Within ML-r²SCAN+rVV10 with HSE06 band edges, tetragonal TlInSe2(100) with a cubic TmN(100) overlayer (remark: 4f levels left out) is found to have a conduction band step from TlInSe2 to TmN of 0.9 eV.